# ML estimates for materials that may not exist (not simulated directly)

When orthorhombic LaAl2In2Cu2P (Pmmm) is calculated with ML-DFT (r2SCAN), the imaginary part of the dielectric constant due to interband transitions at 1.5 eV is 30.
We ran ML-DFT (r2SCAN) on orthorhombic La4Y4Sc3Ga2Ag3 (Pmm2) and found that its imaginary part of the dielectric constant due to interband transitions at 1.5 eV is 27.
We ran ML-r2SCAN+rVV10 on monoclinic Ba2InBiSb (P21/m) and found that its imaginary part of the dielectric constant due to interband transitions at 1.5 eV is 8.
When monoclinic Ca3Sb2ScSe6 (C2/m) is calculated with ML-DFT (r2SCAN), the imaginary part of the dielectric constant due to interband transitions at 1.5 eV is 2.7.
We ran ML-DFT (r2SCAN) on tetragonal Ca2La2Ru (P4/mmm) and found that its imaginary part of the dielectric constant due to interband transitions at 1.5 eV is 20.
We ran ML-r2SCAN+rVV10 on AlGeTe4 (P2/m) and found that its imaginary part of the dielectric constant due to interband transitions at 1.5 eV is 12.
We ran ML-DFT (r2SCAN) on hexagonal Si6GaBi2 (P-62m) and found that its imaginary part of the dielectric constant due to interband transitions at 1.5 eV is 14.
When BaPtSbO6 (P312) is calculated with ML-DFT (r2SCAN), the imaginary part of the dielectric constant due to interband transitions at 1.5 eV is 1.2.
When hexagonal Ti4AuAgN2 (P-6m2) is calculated with ML-DFT (r2SCAN), the imaginary part of the dielectric constant due to interband transitions at 1.5 eV is 26.
When tetragonal Ca3In12Ga (P4/mmm) is calculated with ML-DFT (r2SCAN), the imaginary part of the dielectric constant due to interband transitions at 1.5 eV is 35.
We ran ML-DFT (r2SCAN) on tetragonal ReGaAl (I4mm) and found that its imaginary part of the dielectric constant due to interband transitions at 1.5 eV is 5.8.
When tetragonal Sc4Ni3Zn (I4/mmm) is calculated with ML-DFT (r2SCAN), the imaginary part of the dielectric constant due to interband transitions at 1.5 eV is 7.
When NiPt3Sb8 (R-3) is calculated with ML-DFT (r2SCAN), the imaginary part of the dielectric constant due to interband transitions at 1.5 eV is 31.
When cubic TaZn2 (Fd-3m) is calculated with ML-DFT (r2SCAN), the imaginary part of the dielectric constant due to interband transitions at 1.5 eV is 24.
When BaAc2In2Pd8 (P4mm) is calculated with ML-DFT (r2SCAN), the imaginary part of the dielectric constant due to interband transitions at 1.5 eV is 22.
When monoclinic Ti2AlB2PPd4C3 (C2/m) is calculated with ML-DFT (r2SCAN), the imaginary part of the dielectric constant due to interband transitions at 1.5 eV is 21.